None of the values below was calculated or measured; each is a machine-learned estimate of what the named method would yield. Some random noise has been added.

We consider the S-on-Si substitution at the interface of Ga (α-gallium) on Si(001) (remark: an idealized interface), for which the estimated DFT-r2SCAN segregation energy (negative when the best interface site is more stable than a site inside the semiconductor) is -3.02 eV.
With estimated DFT-r2SCAN, the dopant segregation energy (positive if the dopant prefers the semiconductor interior to every interface site) for C at an interstitial site at the junction of YSb and Ge(001) (remark: an idealized interface) is -2.1 eV.
Entry for a single C interstitial placed at the TiCu-on-Si(001) interface (remark: an idealized interface): estimated DFT-r2SCAN minimum segregation energy (interface minus semiconductor interior, at the most favourable site) = -4.58 eV.
The estimated DFT-r2SCAN best-site segregation energy (interface minus semiconductor interior) for the Ga-on-Ge substitution at an interface site in the V (bcc)/Ge(001) stack (remark: an idealized interface) is -0.6 eV.
When a single As atom replacing Si where a-Sc0.8Y0.2O1.5 meets Si(001) (remark: an idealized interface; a learned potential made the glass) is treated with estimated DFT-r2SCAN, the interfacial segregation energy is -0.6 eV.
For the Al_Ge substitutional defect in the interfacial region of Mo3Ge (A15)/Ge(110) (remark: an idealized interface), the interface segregation energy expected from estimated DFT-r2SCAN is about -0.4 eV.
The predicted segregation energy (minimum dopant energy over interface sites minus its energy within the semiconductor) for an interstitial Zr atom at an interface site in the Cd/Si(111) stack (remark: an idealized interface), using estimated DFT-r2SCAN, is -1.5 eV.
In the case of one Be atom in place of a host Si atom at the buried interface of PdSn3-covered Si(110) (remark: an idealized interface), the energy of segregation (dopant at the optimal interface site minus dopant in the semiconductor) from estimated DFT-r2SCAN is -1.41 eV.
Estimated DFT-r2SCAN | the Au/Ge(110) heterointerface hosting Cr at an interstitial site (remark: an idealized interface) | segregation energy (minimum dopant energy over interface sites minus its energy within the semiconductor) | about -2.0 eV
